Properties predicted by machine learning for materials that may not exist (not calculations)

Calculations on Ca2Rh2InTa3 (Cm) with ML-r2SCAN yield an elastic tensor component C$_{33}$ of 132 GPa.
With ML-r2SCAN, we obtain for ordered Cs$_{1.5}$Rb$_{0.5}$Al$_{0.5}$Ga$_{0.5}$SbTe (Pmm2) an elastic tensor component C$_{33}$ of 30 GPa.
With ML-r2SCAN, we obtain for TiNb$_6$Pd (Amm2) an elastic tensor component C$_{33}$ of 247 GPa.
With ML-r2SCAN, we obtain for Cu$_5$NiP (P4/mmm) an elastic tensor component C$_{33}$ of 215 GPa.
With ML-r2SCAN, we obtain for Y$_2$Cr$_2$C$_3$ (C2/m) an elastic tensor component C$_{33}$ of 272 GPa.
With ML-r2SCAN, we obtain for Mg5Mn5Si6 (P4mm) an elastic tensor component C$_{33}$ of 151 GPa.
With ML-r2SCAN, we obtain for La3RuAg2 (P4/mmm) an elastic tensor component C$_{33}$ of 82 GPa.
With ML-r2SCAN, we obtain for In4ZnGa (C2/m) an elastic tensor component C$_{33}$ of 58 GPa.
With ML-r2SCAN, we obtain for CdPaI$_2$F$_6$ (Cmmm) an elastic tensor component C$_{33}$ of 103 GPa.
Calculations on ordered K$_{2.5}$Rb$_{2.5}$Si$_{0.5}$Ge$_{0.5}$HO$_5$ (P2$_1$/c) with ML-r2SCAN yield an elastic tensor component C$_{33}$ of 60 GPa.
With ML-r2SCAN+rVV10, we obtain for RbCa$_2$Sc$_2$Sb$_4$PS$_{10}$ (C2/m) an elastic tensor component C$_{33}$ of 49 GPa.
With ML-r2SCAN+rVV10 and r2SCAN, we obtain for ordered Zn$_{0.5}$Cd$_{0.5}$S (I$\bar{4}$2d) an elastic tensor component C$_{33}$ of 87 GPa.
With ML-r2SCAN+rVV10, we obtain for ordered SrSe$_{0.75}$S$_{0.25}$ (P$\bar{6}$) an elastic tensor component C$_{33}$ of 89 GPa.
With ML-r2SCAN, we obtain for Ca$_3$YTa$_3$N$_8$ (R$\bar{3}$m) an elastic tensor component C$_{33}$ of 301 GPa.
Calculations on SrGa$_2$In$_3$ (P6/mmm) with ML-r2SCAN yield an elastic tensor component C$_{33}$ of 73 GPa.
With ML-r2SCAN, we obtain for Nb2CO (P31) an elastic tensor component C$_{33}$ of 401 GPa.